Approximate values: calculated results with some random noise added.

For the complex formed by a F atom occupying an O lattice site and a Ca atom occupying an Y lattice site in C-type yttria, approximate HSE06 gives the charge-state transition level (0/+1) referenced to the VBM as about 0.43 eV.
Approximate PBE0 charge-state transition level (-1/0) referenced to the VBM for the complex formed by a Ca atom occupying an Al lattice site and a C atom occupying an Al lattice site in sapphire (aluminum oxide): 6.02 eV.
Method: approximate r²SCAN; property: charge-state transition level (-3/-2) referenced to the VBM; structure: the complex formed by an Y atom occupying a Hf lattice site and a Ti atom occupying a Hf lattice site in o-hafnia (Pca21); value: 4.53 eV.
In the approximate HSE06 description of the complex formed by In on a lattice site and Al on a lattice site in diamond cubic silicon, the charge-state transition level (-2/-1) referenced to the VBM is 1.08 eV.
The charge-state transition level (-1/0) referenced to the VBM for Be on C's site next to O on C's site in C (Fd-3m), according to approximate HSE06, is about 1.83 eV.
The charge-state transition level (0/+4) referenced to the VBM for the complex formed by a N atom occupying an O lattice site and a Mg atom occupying a Zn lattice site in IGZO (P2/m, modeled as an ordered alloy) (remark: Mg_Zn–N_O(+4) has rearranged away from the named sites; Mg_Zn–N_O(+4) may not be converged), according to approximate r²SCAN, is 0.35 eV.
For Mg on Al's site next to interstitial H in wurtzite AlN (P63mc), we find the approximate PBE0 charge-state transition level (-2/0) referenced to the VBM to be 4.42 eV.
Method: approximate HSE06; property: charge-state transition level (-5/-3) referenced to the VBM; structure: the complex formed by an O-site vacancy and a La-site vacancy in hexagonal lanthana (P-3m1) (remark: v_La–v_O(-5) may not be converged); value: about 5.21 eV.
The value we adopt for the approximate HSE06 charge-state transition level (0/+1) referenced to the VBM of the complex formed by an O-site vacancy and an Al atom occupying a La lattice site in hexagonal lanthana is about 4.32 eV.
When the complex formed by a N atom occupying an O lattice site and a Ge atom occupying a Si lattice site in low quartz (silica) is treated with approximate r²SCAN, the charge-state transition level (+1/+2) referenced to the VBM is -0.26 eV.
Going by approximate HSE06, the charge-state transition level (-4/-3) referenced to the VBM for the complex formed by a Zn-site vacancy and a Zn-site vacancy in wurtzite zinc oxide (remark: v_Zn–v_Zn(-4) may not be converged) should be 2.6 eV.
Based on approximate r²SCAN, the charge-state transition level (0/+1) referenced to the VBM for the complex formed by a P atom occupying a Si lattice site and a B atom occupying a Si lattice site in hafnon (hafnium silicate) is estimated at about 0.1 eV.
Approximate HSE06 predicts the charge-state transition level (0/+1) referenced to the VBM for the complex formed by an Y atom occupying a Hf lattice site and a N atom occupying an O lattice site in hafnium silicate (I41/amd) (remark: the host may rearrange around N_O–Y_Hf(+1)) to be about 1.41 eV.
The entry for Ti on Hf's site next to Y on Hf's site in monoclinic HfO2 (P21/c) (remark: the host may rearrange around Ti_Hf–Y_Hf(+1)) records the approximate PBE0 charge-state transition level (0/+1) referenced to the VBM as about 0.40 eV.
